Output of a DFT surrogate for materials that may not exist

Te37Si26Ge24As13 glass
functional: ML-r²SCAN+D3
remark: a learned potential made the glass
form. energy: 0.06 eV/atom

amorphous Al58Ta36Si6 oxide
functional: ML-DFT-r2SCAN
remark: a learned potential made the glass
form. energy: -3.03 eV/atom

Sb32Si22Te19Se15Ge12 glass
functional: ML-r²SCAN+D3
remark: a learned potential made the glass
form. energy: 0.01 eV/atom

SrO/Al2O3/Y2O3-doped SiO2 glass (4.2 mol% SrO, 2.6 mol% Al2O3 and 2.6 mol% Y2O3)
functional: ML-DFT-r2SCAN
remark: a learned potential made the glass
form. energy: -2.99 eV/atom